## MnW on amorphous Al2O3
ML-DFT (r2SCAN) results
remark: a learned potential made the glass; this method failed a lab check
effective work function: 4.11 eV

## tetragonal Ba4Sb2O (001) on tetragonal CuInS2 (101), coincidence cell 2
ML-r2SCAN+rVV10 with HSE06 band edges results
valence offset (film less substrate): 0.92 eV

## CaSi–β-Ga2O3 (010) interface
ML-r2SCAN with HSE06 band edges results
remark: this method failed a lab check
electron barrier: 0.00 eV

## monoclinic PbN3Te6 [C2/m]
ML-DFT-PBEsol results
shear modulus: 6.6 GPa